Estimates for ideal, clean interfaces

At the ML-predicted r²SCAN+rVV10 level, Cmcm TiSi2(001) on P4/mmm TaRu(110) shows a work of separation of 4.5 J/m^2.
At the ML-predicted r²SCAN+rVV10 level, a bcc Cr (100)/bcc Mo (110) junction shows a work of separation of 3.9 J/m^2.
At the ML-predicted r²SCAN+rVV10 level, a cubic BaS (100)/cubic Ca$_{3}$BiN (100) junction shows a work of separation of 0.7 J/m^2.
According to ML-predicted r²SCAN+rVV10, Pm-3m Ti3AlN(111) on Fm-3m Pd(111) has a work of separation of 5.3 J/m^2.
According to ML-predicted r²SCAN+rVV10, Fm-3m PbF2(110) on I-42d CdSiAs2(101) has a work of separation of 0.4 J/m^2.
At the ML-predicted r²SCAN+rVV10 level, a monoclinic Pt$_{3}$Si (11$\bar{1}$)/cubic LaPt$_{2}$ (111) junction shows a work of separation of 3.7 J/m^2.
At the ML-predicted r²SCAN+rVV10 level, Pnma SrY2O4(100) on P4/nmm BaHBr(001) shows a work of separation of 0.3 J/m^2.
According to ML-predicted r²SCAN+rVV10, a tetragonal FePt (001)/tetragonal CaO$_{2}$ (001) junction (remark: this method failed a lab check: work of separation) has a work of separation of 4.9 J/m^2.